Estimates for ideal, clean interfaces

compound  method  remark  W_sep [J m⁻²]
SmRh(110)/Zr3O(0001)  ML-estimated r²SCAN+rVV10  -  3.32
V(110)/Sr2NI(11-20)  ML-estimated r²SCAN+rVV10  this method failed a lab check: work of separation  1.55
Os(0001) on a spinel-structured ZnAl2O4(001) substrate  ML-estimated r²SCAN+rVV10  this method failed a lab check: a work of adhesion's change between two substrates  1.08
TiSi2(001) (Fddd)/RuGa2(001)  ML-estimated r²SCAN+rVV10  this method failed a lab check: work of separation  4.02
Fm-3m Co2FeAl(110) on P-6m2 WC(10-11)  ML-estimated r²SCAN+rVV10  -  4.18
CoGa3(001)/LaRh(010)  ML-estimated r²SCAN+rVV10  -  2.24
CoGa3(001)/Sc3InN(110)  ML-estimated r²SCAN+rVV10  -  2.79
Fm-3m SrF2(111) on P-3m1 ThCu2P2(0001)  ML-estimated r²SCAN+rVV10  -  0.79
CoSn(0001)/NbGa3(001)  ML-estimated r²SCAN+rVV10  -  3.41
Pm-3m MgAu(100) on I4/mcm Ta2B(001)  ML-estimated r²SCAN+rVV10  -  3.13
NbO(100)/Gd3BiO3(100)  ML-estimated r²SCAN+rVV10  this method failed a lab check: work of separation  2.14
Cu3Sn(100)/SrTl(111)  ML-estimated r²SCAN+rVV10  -  1.68
TiAlN2(001) [rock salt (100)]/TiAl(001)  ML-estimated r²SCAN+rVV10  -  4.9
P63/mmc Re(10-11) on Fm-3m TaC(100)  ML-estimated r²SCAN+rVV10  -  3.64
NbPd3(112)/Ta2C(01-11)  ML-estimated r²SCAN+rVV10  -  3.89
GaAs(110)/Ba2CaWO6(101)  ML-estimated r²SCAN+rVV10  -  0.51
ScRh3(111)/LaTe(100)  ML-estimated r²SCAN+rVV10  -  2.39
TiSi2(111) (Fddd)/SrCaSi(100)  ML-estimated r²SCAN+rVV10  this method failed a lab check: work of separation  1.44
TaN(10-11) (P-6m2)/ThSe(100)  ML-estimated r²SCAN+rVV10  -  2.16
Ca(001) on a X1 oxyorthosilicate-structured La2SiO5(−101) substrate  ML-estimated r²SCAN+rVV10  this method failed a lab check: a work of adhesion's change between two substrates  0.91
Hf2Ge(112)/Sr2NI(10-14)  ML-estimated r²SCAN+rVV10  this method failed a lab check: work of separation  1.59
MgO(100)/AlGaAs2(100) [zincblende (110)]  ML-estimated r²SCAN+rVV10  -  0.51
Au(001) on a FeB-structured ZrSi(111) substrate  ML-estimated r²SCAN+rVV10  this method has passed no lab check, and failed one on pairs that react  2.82
TbZn(110)/ThN(100)  ML-estimated r²SCAN+rVV10  -  2.01